However they are worded, all statements below give machine-learned estimates of the named method's results, not calculations or measurements. Some random noise has been added.

We consider a complex of a single Ru interstitial and interstitial Fe at nearest-neighbour separation in silicon, for which the estimated HSE06 association energy (energy released on pairing, with all species neutral) is 0.83 eV.
Estimated interstitial detachment energy (cost of moving the added interstitial far from the cluster, all species neutral) for one Pt atom in an interstitial position held at a vacancy whose nearest neighbours include two Se in silicon (estimated HSE06): about 3.0 eV.
Method: estimated HSE06; property: interstitial trapping energy (energy before capture minus energy after, neutral charge states throughout); structure: the Bi4V complex in germanium after capturing one Na atom in an interstitial position; value: 0.7 eV.
For the first-neighbour pair formed by the W-on-Ge substitution and Br on the Ge sublattice in Ge, estimated HSE06 gives the defect-pair binding energy (all species neutral, positive for attraction) as 2.1 eV.
In this work, the pairing energy (isolated neutral defects minus neutral pair, positive if bound) for SiGe, ordered as zinc blende (the real alloy is random) containing one Hf atom in an interstitial position and the Fe interstitial as nearest neighbours at the estimated HSE06 level is about 1.5 eV.
For a single Zn atom replacing Ge and an interstitial Pt atom in adjacent positions in the Ge lattice, the pair binding energy (neutral charge states, negative if unbound) at the estimated HSE06 level of theory is 1.3 eV.
Checked the estimated HSE06 attachment energy (one extra neutral interstitial joining a neutral cluster, positive if bound) for the Au_i defect added to a monovacancy with three Se substituted in its first shell in Si (Fd-3m) and got about 2.7 eV.
The estimated HSE06 value of the binding energy (separated minus paired, all defects neutral) for the first-neighbour pair formed by substitutional O and a substitutional Sr atom in Si (Fd-3m) is 3.4 eV.
Our estimated HSE06 estimate of the stepwise interstitial binding energy for the defect in Si (Fd-3m) made by adding an interstitial Zn atom to a vacancy decorated with two Se on adjacent substitutional sites (remark: all defects neutral) is about 3.8 eV.
For reference, the estimated HSE06 binding energy (separated minus paired, all defects neutral) for the nearest-neighbour configuration of the Hf_i defect and Ca substituting for Ge in germanium is 2.0 eV.
For interstitial Zn adjacent to an interstitial Ta atom in Si, estimated HSE06 gives the defect-pair binding energy (all species neutral, positive for attraction) as about 1.21 eV.
